Surrogate-model predictions

wurtzite aluminum nitride, complex formed by Ta replacing Al and Ti replacing Al by ML-estimated DFT-HSE06 (remark: shallow levels aren't counted) -> (+/0) defect level above the top of the valence band 4.15 eV
cubic scandium oxide (Ia3̄), scandium divacancy by ML-DFT-HSE06 (remark: shallow levels aren't counted) -> (4−/6−) defect level above the top of the valence band 2.72 eV